Machine-learning estimates, not calculations

Crystal	Symmetry	Case	Method	Result
cubic yttrium oxide	Ia-3	Hf incorporated on the Y sublattice complexed with a vanadium interstitial defect	estimated HSE	complex binding energy (neutral defects, energy cost of separating the pair) 0.66 eV
cubic indium phosphide	F-43m	Be–H complex (Be_i–H_i)	ML-predicted HSE	complex binding energy (neutral defects, energy cost of separating the pair) 1.83 eV
monoclinic hafnium oxide	P2_1/c	Te–Hf complex (Te_O–Hf_i)	ML-HSE	complex binding energy (Te_O^× + Hf_i^•• → (Te_O–Hf_i)^••, energy cost of separating the pair) 0.83 eV
zinc-blende CdTe	F-43m	I on Te's site next to a vacancy of Te	ML-predicted HSE	complex binding energy (neutral defects, energy cost of separating the pair) 0.25 eV
low quartz (silica)	-	As–Cu complex (As_Si–Cu_i)	ML-estimated HSE	complex binding energy (As_Si^• + Cu_i^• → (As_Si–Cu_i)^••, energy cost of separating the pair) -1.22 eV
rhombohedral LaAlO3	R-3c	Re on La's site next to Sc on La's site	ML-predicted HSE	complex binding energy (Re_La^••• + Sc_La^× → (Re_La–Sc_La)^•••, energy cost of separating the pair) 0.23 eV
alpha-alumina	-	Lu–Mn complex (LuAl–MnAl)	ML-HSE	complex binding energy (Lu_Al^× + Mn_Al^•• → (Lu_Al–Mn_Al)^••, energy cost of separating the pair) 0.22 eV
HZO	Pc	Mg–O complex (Mg_Zr–O_i), long-range-ordered alloy	surrogate HSE	complex binding energy (neutral defects, energy cost of separating the pair) 1.61 eV